Crystal; Symmetry; System; Functional; Remark; Result
Nb2CS2/ML SnSe junction; -; -; ML-r²SCAN+rVV10 with HSE06 band edges; this method failed a lab check; Schottky barrier to the conduction band 1.57 eV
LaCuTeS; No. 14; magnesium at the copper position; ML-DFT-HSE06; further charges may be stable; (+1/0) donor level above the valence band 1.05 eV
BiSbTe3; No. 160; hydrogen interstitial defect; an ML model of the study of a defect (r²SCAN+rVV10, against HSE06's band edges); further charges may be stable; defect formation energy (DFE) with EF at the center of the band gap, under defect-favoring growth conditions 1.59 eV
Ta7Nb12N20; No. 166; neutral nitrogen vacancy, N-rich; ML-DFT-r2SCAN; -; E_f 0.73 eV
Ba2Mn3Se4S17; No. 1; -; ML-DFT-r2SCAN; without LO-TO splitting; highest Γ-point phonon frequency 460 cm^-1
Sr6Lu2Ru4O15; No. 5; -; ML-DFT-HSE06; -; predicted Eg 1.19 eV
P-4m2 AlInAs2(100) [zincblende (110)] on R-3m KBiS2(10-14); -; -; ML-r²SCAN+rVV10 with HSE06 band edges; -; valence band offset Ev(AlInAs2) − Ev(KBiS2) 1.31 eV
CaAu2SiTe4 (001) surface; No. 23; from the bulk band edges; ML-r²SCAN+rVV10; -; IP 5.04 eV